GaAs/GaAs1−xPx (x = 0.3125), coherently strained to (110)-oriented ZnS by ML-HSE06+SOC (remark: this method failed a lab check) => valence band offset ΔEv (positive if lower in the second layer) 0.20 eV
InxAl1−xAs (x = 0.0625)/InxAl1−xAs (x = 0.375), coherently strained to (001)-oriented GaAs by ML-HSE06+SOC (remark: this method failed a lab check) => valence band offset ΔEv (positive if lower in the second layer) -0.29 eV
GaAs1−xSbx (x = 0.0625)/GaP, coherently strained to (001)-oriented AlAs by ML-HSE06+SOC (remark: this method failed a lab check) => valence band offset ΔEv (positive if lower in the second layer) 0.36 eV
InxGa1−xSb (x = 0.5625)/InxGa1−xAs (x = 0.625), coherently strained to (001)-oriented InAs by ML-HSE06+SOC (remark: this method failed a lab check) => valence band offset ΔEv (positive if lower in the second layer) 0.67 eV
InP1−xSbx (x = 0.375)/GaSb, coherently strained to (110)-oriented InAs by ML-HSE06+SOC (remark: this method failed a lab check) => valence band offset ΔEv (positive if lower in the second layer) -0.42 eV
AlxGa1−xAs (x = 0.4375)/Si0.71875Ge0.25Sn0.03125, coherently strained to (001)-oriented Si0.5Ge0.5 by ML-HSE06+SOC (remark: this method failed a lab check) => valence band offset ΔEv (positive if lower in the second layer) -0.15 eV
In0.75Al0.1875Ga0.0625As/InP0.625Sb0.375 on InP(001) by ML-HSE06+SOC (remark: this method failed a lab check) => valence band offset ΔEv (positive if lower in the second layer) -0.44 eV
GaAs/In0.0625Al0.25Ga0.6875As, coherently strained to (001)-oriented GaP by ML-HSE06+SOC (remark: this method failed a lab check) => valence band offset ΔEv (positive if lower in the second layer) 0.12 eV
GaAs0.5Sb0.5/ZnSe0.375Te0.625 on GaAs0.75Sb0.25(001) by ML-HSE06+SOC (remark: this method failed a lab check) => valence band offset ΔEv (positive if lower in the second layer) 0.64 eV
InxGa1−xAs (x = 0.625)/In0.3125Al0.6875As0.75P0.25, coherently strained to (001)-oriented Si by ML-HSE06+SOC (remark: this method failed a lab check) => valence band offset ΔEv (positive if lower in the second layer) 0.59 eV
GaAs0.5625Sb0.4375/AlAs0.875P0.125 on InP(001) by ML-HSE06+SOC (remark: this method failed a lab check) => valence band offset ΔEv (positive if lower in the second layer) 0.82 eV
Ge0.90625Sn0.09375/AlAs0.8125Sb0.1875 on GaAs(110) by ML-HSE06+SOC (remark: this method failed a lab check) => valence band offset ΔEv (positive if lower in the second layer) 1.05 eV
Al0.6875Ga0.3125As/In0.25Ga0.75Sb on GaAs(110) by ML-HSE06+SOC (remark: this method failed a lab check) => valence band offset ΔEv (positive if lower in the second layer) -1.67 eV
InP/AlAs1−xPx (x = 0.0625), coherently strained to (001)-oriented InAs0.375P0.625 by ML-HSE06+SOC (remark: this method failed a lab check) => valence band offset ΔEv (positive if lower in the second layer) -0.09 eV
GaAs1−xPx (x = 0.0625)/InxGa1−xP (x = 0.5625), coherently strained to (001)-oriented GaAs by ML-HSE06+SOC (remark: this method failed a lab check) => valence band offset ΔEv (positive if lower in the second layer) 0.42 eV
Al0.875Ga0.125As0.3125P0.6875/In0.75Al0.25As0.625P0.375, coherently strained to (110)-oriented Zn0.0625Cd0.9375Se by ML-HSE06+SOC (remark: this method failed a lab check) => valence band offset ΔEv (positive if lower in the second layer) -0.16 eV
HgxZn1−xS (x = 0.1875)/InxAl1−xP (x = 0.0625), coherently strained to (001)-oriented AlP by ML-HSE06+SOC (remark: this method failed a lab check) => valence band offset ΔEv (positive if lower in the second layer) -0.38 eV
Mg0.375Zn0.625O/In0.3125Al0.1875Ga0.5N on AlN(0001) by ML-HSE06+SOC (remark: this method failed a lab check) => valence band offset ΔEv (positive if lower in the second layer) -0.51 eV
In0.125Ga0.875As0.25P0.75/Al0.8125Ga0.1875As0.8125P0.1875, coherently strained to (001)-oriented AlP by ML-HSE06+SOC (remark: this method failed a lab check) => valence band offset ΔEv (positive if lower in the second layer) 0.16 eV
Zn0.875Mg0.125S0.4375Se0.3125Te0.25/Si1−xGex (x = 0.75), coherently strained to (110)-oriented Ge by ML-HSE06+SOC (remark: this method failed a lab check) => valence band offset ΔEv (positive if lower in the second layer) -1.26 eV
Hg0.0625Cd0.8125Mg0.125S0.125Se0.875/CdSe on ZnTe(001) by ML-HSE06+SOC (remark: this method failed a lab check) => valence band offset ΔEv (positive if lower in the second layer) -0.08 eV
GaAs1−xSbx (x = 0.5625)/Hg0.25Zn0.1875Mg0.5625S, coherently strained to (001)-oriented InAs by ML-HSE06+SOC (remark: this method failed a lab check) => valence band offset ΔEv (positive if lower in the second layer) 1.71 eV
In0.4375Al0.5625As0.25P0.75/In0.625Ga0.375As0.5P0.5 on GaP0.625Sb0.375(001) by ML-HSE06+SOC (remark: this method failed a lab check) => valence band offset ΔEv (positive if lower in the second layer) -0.52 eV
Al0.3125Ga0.6875As0.9375Sb0.0625/AlxGa1−xAs (x = 0.75), coherently strained to (001)-oriented AlAs by ML-HSE06+SOC (remark: this method failed a lab check) => valence band offset ΔEv (positive if lower in the second layer) 0.38 eV
GaAs1−xPx (x = 0.5625)/AlxGa1−xAs (x = 0.4375), coherently strained to (110)-oriented GaAs by ML-HSE06+SOC (remark: this method failed a lab check) => valence band offset ΔEv (positive if lower in the second layer) 0.07 eV
InxAl1−xAs (x = 0.8125)/InxGa1−xAs (x = 0.5), coherently strained to (001)-oriented InP by ML-HSE06+SOC (remark: this method failed a lab check) => valence band offset ΔEv (positive if lower in the second layer) -0.02 eV
In0.25Al0.625Ga0.125N/AlN, coherently strained to (10−10)-oriented In0.125Ga0.875N by ML-HSE06+SOC (remark: this method failed a lab check) => valence band offset ΔEv (positive if lower in the second layer) 0.33 eV
InSb/In0.6875Al0.3125As0.75Sb0.25, coherently strained to (001)-oriented In0.4375Ga0.5625Sb by ML-HSE06+SOC (remark: this method failed a lab check) => valence band offset ΔEv (positive if lower in the second layer) 0.48 eV
Al0.125Ga0.875As0.5625Sb0.4375/Al0.0625Ga0.9375As0.6875P0.3125, coherently strained to (110)-oriented Al0.4375Ga0.5625As by ML-HSE06+SOC (remark: this method failed a lab check) => valence band offset ΔEv (positive if lower in the second layer) 0.71 eV
GaP/Al0.1875Ga0.8125As0.1875P0.8125 on GaAs(001) by ML-HSE06+SOC (remark: this method failed a lab check) => valence band offset ΔEv (positive if lower in the second layer) 0.05 eV
InxGa1−xAs (x = 0.3125)/Al0.6875Ga0.3125As0.8125Sb0.1875, coherently strained to (001)-oriented GaAs by ML-HSE06+SOC (remark: this method failed a lab check) => valence band offset ΔEv (positive if lower in the second layer) 0.15 eV
Si1−xGex (x = 0.78125)/Si1−xGex (x = 0.28125), coherently strained to (110)-oriented Ge by ML-HSE06+SOC (remark: this method failed a lab check) => valence band offset ΔEv (positive if lower in the second layer) 0.28 eV